Estimates, from a fitted model

Columns: ML-estimated band gap [eV]; ML-estimated electronic permittivity; ML-estimated shear modulus [gigapascals]
Sr3Te2O = 3.08 5.0 23.3
BiGdMo2O9 = 3.02 4.74 34.0
CaZrSb2O8 = 3.98 3.85 68
La4As2Se3 (C2/c) = 0.98 9.2 32.3
HgRbSe3Y = 2.44 5.8 16.6
Br12Cs4CuSb2 = 1.22 4.76 7.0
Ag2F2O6Te2Zr = 3.07 4.20 23.2
As3FeO11Si = 3.13 3.21 39.6
Pr2Fe0.95Cr0.05CoO6 = 1.26 5.7 74
Fe2.72Al0.144Ga0.016O4 = 2.15 6.2 70
K2Rb3SnAs3 = 0.85 6.2 9.0
Al1.53Ag0.47Se2.3 = 2.94 5.4 19.1
YCu3S3 = 1.67 8.2 34.4
Dy1.85Er0.15S3 (Pnma) = 2.57 6.9 39.4
Cr6LaRb7Sb6Se29 = 0.98 7.7 12.5
SiTe0.3O1.7 = 4.70 2.85 25.9
Zn0.75Pt0.25Bi2O6 = 1.55 6.8 49.3
RbPrGeS4 = 3.21 4.85 14.2
Ag3S4Sb7Se14Zn3 = 1.36 10.8 14.7
GeLaOP = 1.09 9.1 33.9
KNd2I5 = 1.01 5.1 7.9
Ca2FeOsS6 (P2_1/c) = 0.40 10.9 29.3
As2CoCuS6 = 1.49 8.2 17.2
Co0.1Rh0.9SbN = 0.82 21.6 84
InRbS8Te3 = 1.90 6.5 11.0
Sr0.1Ba1.9GeS4 = 3.18 4.94 16.3
BaCu2SiSe3.8O0.2 = 2.52 6.3 24.2
Sn0.05Si0.95O2 (P3_221) = 7.84 2.38 41.0
Ba2As1.56Bi0.44Se5 = 1.26 8.7 17.7
BaCsSbTe4 = 1.09 7.2 7.3
Al0.2In0.8As = 0.84 10.9 30.9
Br3MoN = 1.58 5.2 6.4